A fitted model's guesses for known or invented materials

double-layer NbFeTe3 by ML-r²SCAN+rVV10 (remark: this method failed a lab check) => interfacial work of separation 0.336 J m⁻²
RbV3O6(TeO3)2 (P63) by ML-r²SCAN => effective hole mass 5.3 m0
Zr2CuAl4 (No. 63) by ML-r²SCAN => estimated band gap Eg 0.00 eV
largely disordered HfAl/amorphous HfO2 by ML-r²SCAN (remark: a learned potential made the glass) => work of separation with slabs frozen at the interface geometry 3.32 J m⁻²
NaU2Hf4P7 (P-6m2) by ML-r²SCAN => bulk modulus B 90 GPa
VN2S6 (No. 103) by ML-r²SCAN+U => conduction-band effective mass 6.3 m0
Au host with Cl solute at T = 800 K by ML-r²SCAN => free energy of solute segregation to grain boundaries -0.51 eV
In0.0625Al0.9375Sb–In0.5625Al0.4375As heterointerface, pseudomorphic on GaSb(001) by ML-HSE06 with spin–orbit coupling (remark: this method failed a lab check) => valence-band offset (In0.0625Al0.9375Sb minus In0.5625Al0.4375As) 0.35 eV
amorphous 37.9Lu2O3–62.1ZrO2 (mol%) by ML-r²SCAN (remark: a learned potential made the glass) => total dielectric constant (electronic + ionic) 18.9
rhodium diphosphide (RhP2) (No. 14), Ge_P defect by ML-HSE06 (remark: further charges may be stable) => (0/-) defect level above the top of the valence band 0.00 eV
La4NiO7 (No. 12) by ML-r²SCAN and HSE06 => εs 30.3
monolayer GeS on CoSi2(110) by ML-r²SCAN+rVV10 with HSE06 band edges (remark: this method failed a lab check) => electron barrier height 1.23 eV
Zn3Fe2GeS8 (P-421c), Fe migration by the interstitial mechanism, charge: 1, path: the easiest by ML-HSE06 on a learned potential's paths => activation barrier for hopping 1.06 eV
HfIrCu (No. 156), (11-20) surface plane by ML-r²SCAN => γ_surf 1.99 J m⁻²
Sr2CaTaO6 (No. 14) by ML-PBEsol => estimated band gap Eg 0.00 eV
Ac3Y4Ga2O14 (R3m) by ML-r²SCAN => plasma energy ħω_p 0.68 eV
cobalt (Co) (No. 229), dilute Pt impurity by ML-r²SCAN => enthalpy of solution from the pure element -0.01 eV
LiAl3Fe13Si4Au (Cmcm), (010) surface by ML-RPBE => H adsorption energy (RPBE) -0.12 eV
carbon (C) (No. 194), dilute Ru impurity by ML-r²SCAN+rVV10 => enthalpy of solution from the pure element 5.32 eV
In2CrF6 (No. 69) by ML-r²SCAN+rVV10 => conduction-band effective mass 0.68 m0
Mg2Ir2Ga (No. 71) by ML-r²SCAN => estimated band gap Eg 0.00 eV
amorphous Ge8As9Te5Sb78 by ML-HSE06 (remark: a learned potential made the glass) => estimated bandgap energy with band tails omitted 1.23 eV
1L GeS/Ag (100) interface by ML-r²SCAN+rVV10 with HSE06 band edges (remark: this method failed a lab check) => electron barrier height 0.78 eV
Ta4Ni2C (Fd-3m) by ML-r²SCAN (remark: without LO-TO splitting) => highest-frequency Γ mode without LO–TO splitting 663 cm-1